At the ML-r²SCAN+U level, In3 O7 V1 (P21/c) shows a hole eff. mass of 3.8 m0.